# Values estimated by a neural network for known or invented materials (not first-principles results)

formula & symmetry & system & method & remark & result \\
\hline
amorphous Cu52Al26Nb22 oxide & - & - & ML-r2SCAN with HSE06's shift & a learned potential made the glass; this method failed a lab check & estimated Tauc gap 3.87 eV \\
body-centered tetragonal indium (110)/cubic lanthanum oxide (110) & - & - & ML-r2SCAN+rVV10 & this method failed a lab check & work of separation 0.91 J/m² \\
LaPt$_2$/aluminum arsenide (001) Schottky contact & - & - & ML-r²SCAN & - & interface energy 0.23 J/m² \\
a-Mo-H-N (34 at.% H and 25 at.% N, balance Mo, 2.160 g/cc) & - & - & ML-r2SCAN+rVV10 & a learned potential made the glass & formation energy -0.14 eV/atom \\
Ba2CaTeO6 & Fm-3m & Te vacancy & ML-r2SCAN with HSE06 band edges & further charges may be stable & transition level above valence band (0/-1) 2.31 eV \\
YAs$_2$O$_7$ & Ima2, #46 & - & ML-r2SCAN+rVV10 & - & formation energy -1.83 eV per atom \\
Ca$_2$TiWO$_6$ & R3, #146 & at 300 K & ML-r2SCAN+U & - & isotopically pure lattice thermal conductivity 5.0 W/(m K) \\
C$_{10}$H$_7$N$_3$O$_5$Zn & Cc, #9 & O vacancy hopping, ion charge: -2, path: the easiest & ML-HSE06 on a learned potential's paths & - & migration barrier 1.16 eV \\
BaCaY$_4$Te$_8$ & Pm, #6 & - & ML-r2SCAN and r2SCAN+rVV10 & - & electronic permittivity 7.46 \\
amorphous tin niobium indium oxide (Sn$_{0.52}$Nb$_{0.25}$In$_{0.23}$O$_{2.01}$) & - & - & ML-r2SCAN+rVV10 & a learned potential made the glass & density 6.15 g/cm³ \\
amorphous tantalum silicon aluminum scandium oxide (Ta$_{0.35}$Si$_{0.29}$Al$_{0.23}$Sc$_{0.13}$O$_{1.995}$) & - & - & ML-HSE06 & a learned potential made the glass & estimated gap with tail states 5.05 eV \\
SrHf0.75Ti0.25O3/Sr0.5Pb0.5TiO3 on CaSnO3(001) & - & - & an ML model of a dielectric-dependent hybrid with spin–orbit coupling & this method failed a lab check & hole barrier from the first layer into the second -1.39 eV \\
Rb$_2$SrCdI$_6$ & C2/c, #15 & - & ML-HSE06 & - & estimated band gap 3.65 eV \\
Ru host with As solute at T = 500 K & - & - & ML-r²SCAN & - & free energy of segregation to grain boundaries -0.97 eV \\
amorphous Ti71Si26La3 oxide & - & - & ML-r²SCAN & a learned potential made the glass & estimated gap with tail states 2.92 eV \\
ZrPdHg$_5$ & P4/mmm, #123 & (110)-oriented surface & ML-r²SCAN & - & work function 4.06 eV \\